Values estimated by a neural network for real and hypothetical materials (not simulated directly):

Calculations on Mg$_{20}$Zn$_{3}$In$_{12}$Au$_{9}$ intermetallic [P1] with ML-r²SCAN yield a compression modulus of 61 GPa.
Calculations on a WN/6H-SiC(000$\bar{1}$) Schottky contact with ML-r²SCAN yield an interfacial energy γ of -0.76 J/m².